Approximate values from a learned model for known or invented materials:

| Formula | Space group | Theory | Predicted E_g [eV] |
|---|---|---|---|
| Mg2ScSbO6 | R-3 | ML-HSE06 | 5.71 |
| Pt₄Hf₃S₁₄ | Immm | ML-HSE06 | 1.52 |
| Ba₂MnH₆ | Fm3̄m | ML-HSE06 | 1.98 |
| Na₄EuSb₂ | I4̄2d | ML-G0W0 with spin-orbit coupling | 0.94 |
| LiSc₄Ag₃Se₈ | P2/m | ML-HSE06 | 1.61 |
| C₂H₆SrO₆ | P2₁/c | ML-HSE06 | 6.98 |
| MnTcSn₃Mo₃O₁₆ | P4̄2₁m | ML-HSE06 | 1.51 |
| Fr₅Cs₃₅Si₈As₂₄ | Pmmn | ML-HSE06 | 1.22 |